{"formula": "amorphous Fe73Nb13P14", "xc": "ML-r²SCAN", "remark": "a learned potential made the glass", "density [g/cm³]": 7.5}
{"formula": "a-Y2O3–SiO2 (50.4 mol% Y2O3, 49.6 mol% SiO2)", "xc": "ML-r2SCAN+rVV10", "remark": "a learned potential made the glass", "density [g/cm³]": 4.4}
{"formula": "a-Bi2O3–Ta2O5–ZrO2 (53 mol% Bi2O3, 17.9 mol% Ta2O5, 29.1 mol% ZrO2)", "xc": "ML-r2SCAN+rVV10", "remark": "a learned potential made the glass", "density [g/cm³]": 8.0}
{"formula": "amorphous Hf71C29 oxide", "xc": "ML-r2SCAN+rVV10", "remark": "a learned potential made the glass", "density [g/cm³]": 7.8}
{"formula": "a-HfO2–ZrO2–SiO2 (57 mol% HfO2, 35 mol% ZrO2, 8 mol% SiO2)", "xc": "ML-r2SCAN+rVV10", "remark": "a learned potential made the glass", "density [g/cm³]": 7.5}
{"formula": "a-Hf0.8Al0.2O1.73N0.11", "xc": "ML-r2SCAN+rVV10", "remark": "a learned potential made the glass", "density [g/cm³]": 8.6}
{"formula": "a-SiO2–Y2O3–Al2O3 (69.3 mol% SiO2, 18.3 mol% Y2O3, 12.4 mol% Al2O3)", "xc": "ML-r2SCAN+rVV10", "remark": "a learned potential made the glass", "density [g/cm³]": 3.3}
{"formula": "a-Al2O3–TeO2–In2O3 (52 mol% Al2O3, 42.5 mol% TeO2, 5.5 mol% In2O3)", "xc": "ML-r2SCAN+rVV10", "remark": "a learned potential made the glass", "density [g/cm³]": 4.3}
{"formula": "Fe74Hf14Co12 metallic glass (at.%)", "xc": "ML-r²SCAN", "remark": "a learned potential made the glass", "density [g/cm³]": 9.3}
{"formula": "a-Ta57B43 (at.%)", "xc": "ML-r²SCAN", "remark": "a learned potential made the glass", "density [g/cm³]": 13.8}
{"formula": "amorphous Si46Na32Al22 oxide", "xc": "ML-r2SCAN+rVV10", "remark": "a learned potential made the glass", "density [g/cm³]": 2.4}
{"formula": "amorphous Mg46Ga8Ta46", "xc": "ML-r2SCAN+rVV10", "remark": "a learned potential made the glass", "density [g/cm³]": 8.4}